OsPt (space group P4/nmm, #129) / ML-r²SCAN / cohesive energy of the solid 6.79 eV atom⁻¹
Ba4MoSn3 (space group Pmm2) / ML-r²SCAN / cohesive energy of the solid 3.40 eV atom⁻¹
Ta20AlSi42 (space group P2) / ML-r²SCAN / cohesive energy of the solid 6.12 eV atom⁻¹
BaCaLaSbO6 (space group P-1) / ML-r²SCAN / cohesive energy of the solid 5.64 eV atom⁻¹
MgCa2Al3 (space group P4/mmm, #123) / ML-r²SCAN / cohesive energy of the solid 2.92 eV atom⁻¹
CsPaO3 (space group Pm-3m) / ML-r²SCAN+rVV10 / cohesive energy of the solid 6.63 eV atom⁻¹
Sr2SiS4 (space group P21/c) / ML-r²SCAN+rVV10 / cohesive energy of the solid 4.83 eV atom⁻¹
RbCs3In2I6 (space group C2/m, #12) / ML-r²SCAN+rVV10 / cohesive energy of the solid 2.73 eV atom⁻¹
MgHfS3 (space group C2/m) / ML-r²SCAN / cohesive energy of the solid 5.09 eV atom⁻¹
La3PdGe3 (space group Imm2) / ML-r²SCAN / cohesive energy of the solid 4.88 eV atom⁻¹
NaSr2InI6 (space group R3) / ML-r²SCAN+rVV10 / cohesive energy of the solid 3.17 eV atom⁻¹
Bi3AgS (space group Pnma, #62) / ML-r²SCAN+rVV10 / cohesive energy of the solid 2.80 eV atom⁻¹
NiHfGeTe3 (space group Cmcm, #63) / ML-r²SCAN+rVV10 / cohesive energy of the solid 4.38 eV atom⁻¹
Ag2Cu(SeO3)2 (space group C2/m, #12) / ML-r²SCAN+rVV10 / cohesive energy of the solid 3.64 eV atom⁻¹
Ba3SbBO3 (space group P6_3/mmc, #194) / ML-r²SCAN / cohesive energy of the solid 5.53 eV atom⁻¹
Zn2CrS4 (space group I-42m, #121) / ML-r²SCAN+rVV10 / cohesive energy of the solid 3.48 eV atom⁻¹
PH4P2SO2F5 (space group P2_1/m, #11) / ML-r²SCAN+rVV10 / cohesive energy of the solid 3.84 eV atom⁻¹
Co7Zn4Ga (space group P-1, #2) / ML-r²SCAN / cohesive energy of the solid 3.51 eV atom⁻¹
Sb2RuN (space group P-6m2) / ML-r²SCAN / cohesive energy of the solid 3.91 eV atom⁻¹
Ti5Si4O2 (space group P-3m1) / ML-r²SCAN / cohesive energy of the solid 5.68 eV atom⁻¹
Pd3Ru5B2 (space group P4/mbm, #127) / ML-r²SCAN / cohesive energy of the solid 5.58 eV atom⁻¹
Sc31BiO64 (space group I-4m2, #119) / ML-r²SCAN / cohesive energy of the solid 6.31 eV atom⁻¹
LaVCd3FeNi2Pd2 (space group P6_3mc, #186) / ML-r²SCAN / cohesive energy of the solid 3.64 eV atom⁻¹
Pd5Ca2Si (space group P4_2/mcm, #132) / ML-r²SCAN / cohesive energy of the solid 4.44 eV atom⁻¹
Tl3Ce3SnS8 (space group R-3m, #166) / ML-r²SCAN+rVV10 / cohesive energy of the solid 4.67 eV atom⁻¹
TiCo2O5 (space group C2/c, #15) / ML-r²SCAN+rVV10 / cohesive energy of the solid 5.71 eV atom⁻¹
Ti2W8Fe5 (space group P42/mnm) / ML-r²SCAN / cohesive energy of the solid 6.42 eV atom⁻¹
BaBeCe2O6 (space group P2_1/m, #11) / ML-r²SCAN / cohesive energy of the solid 6.52 eV atom⁻¹
TaNb7Zn24N24 (space group Pnnm, #58) / ML-r²SCAN / cohesive energy of the solid 4.14 eV atom⁻¹
BaCu7SiAs9Se14 (space group Pmc21) / ML-r²SCAN+rVV10 / cohesive energy of the solid 3.46 eV atom⁻¹
Co3Ni4Pt2 (space group C2/m, #12) / ML-r²SCAN / cohesive energy of the solid 4.96 eV atom⁻¹
Ca7HfNi7Pt46 (space group P1, #1) / ML-r²SCAN / cohesive energy of the solid 5.64 eV atom⁻¹